YAu2Si2(110) surface [#139]
functional: ML-r2SCAN meta-GGA
work function: 4.29 eV

CuAu (101)–La2SiO5 (−101) interface
functional: ML-r²SCAN+rVV10 with HSE06 band edges
electron barrier: 3.18 eV

Mn2Pd9Cd(102) surface [#123]
functional: ML-RPBE
adsorption energy of OH by RPBE: 0.23 eV

LiMgCuCl5 [#110]
functional: ML-r2SCAN meta-GGA
shear modulus: 10.8 GPa

MnZrF6 [C2/m]
functional: ML-r²SCAN+U
shear modulus: 17.5 GPa

Zn (0001)–CaTiO3 (100) interface
functional: ML-r²SCAN+rVV10 with HSE06 band edges
electron barrier: 0.19 eV

Ga2Ge4O11 [#60]
functional: ML-DD-RSH-CAM with spin-orbit coupling
estimated band gap: 6.42 eV

RbSc5S8 [#12]
functional: ML-r2SCAN meta-GGA
formation energy: -2.16 eV per atom

Bi2ZnVO6 [#8], Mo_V center
functional: ML-HSE06 hybrid DFT
remark: further charges may be stable
transition level above valence band (+1/0): 1.72 eV

glassy GeOxNy (O:N = 88:12)
functional: an ML model of a learned potential
density: 3.43 g/cm³

YTaIr2Sn2 [#31]
functional: ML-HSE06 hybrid DFT
estimated band gap: 0.97 eV

glassy Al0.91Sr0.09O1.455
functional: ML-HSE06 hybrid DFT
remark: a learned potential made the glass
estimated gap with tail states: 5.12 eV